Estimates for ideal, clean interfaces

Compound	Method	Ideal work of separation (W<sub>sep</sub>) [J m-2]
cubic ZrN(100) grown on cubic Co<sub>2</sub>FeAl(100)	ML-estimated r2SCAN+rVV10	2.84